Estimates from a network trained on simulations for known or invented materials (not first-principles results)

Crystal; Space group; Case; Functional; Remark; Result
monoclinic ScZr4Ge2TaO16; C2/m, monoclinic; -; ML-r2SCAN+U; without LO-TO splitting; highest optical phonon frequency at Γ 825 1/cm
rhombohedral ZnSi8S; R3m, rhombohedral; v_S⁰, μ_S at the S-rich limit; ML-r2SCAN+rVV10; -; E_form 3.7 eV
(0001)-oriented trigonal Sc2NiZn surface; P3m1, trigonal; -; ML-r2SCAN meta-GGA; -; surface energy per unit area 1.3 J/m2
tetragonal CoP2O4; P4_2/m, tetragonal; -; ML-r2SCAN+U; -; formation energy -1.7 eV atom⁻¹
SrBa2SnTe4; I4/mmm; (001) surface; ML-r2SCAN meta-GGA; -; surface energy per unit area 0.2 J/m2
amorphous Ge–As–Se–S (33 at.% Ge, 29 at.% As, 13 at.% Se and 25 at.% S); -; -; ML-r2SCAN+D3; a learned potential made the glass; formation energy per atom -0.1 eV atom⁻¹
cubic GeTe(110)/monoclinic GdTaO4(010) stack; -; -; ML-r2SCAN+rVV10 with HSE06 band edges; 4f levels left out; hole barrier from the film into the substrate 4.1 eV
trigonal Ni15Ti4O24; P-3m1, trigonal; -; ML-r2SCAN+U; without LO-TO splitting; highest optical phonon frequency at Γ 765 1/cm